Machine-learning estimates for known or invented materials (not first-principles results).

ML-r2SCAN+rVV10 predicts that rhombohedral CuGaO2(01-12) with a cubic GaSb(111)A overlayer has a minimum distance across the interface d_min of 2.02 Å.
ML-r2SCAN+rVV10 gives hexagonal Ru(10-10) with a hexagonal NbSe2(0001) overlayer a minimum distance across the interface d_min of 2.42 Å.
ML-r2SCAN+rVV10 gives tetragonal RbAlF4(001) with a tetragonal BaHCl(001) overlayer a minimum distance across the interface d_min of 3.39 Å.
ML-r2SCAN+rVV10 predicts that monoclinic V2O5(001) with an orthorhombic Pb3O4(100) overlayer has a minimum distance across the interface d_min of 2.55 Å.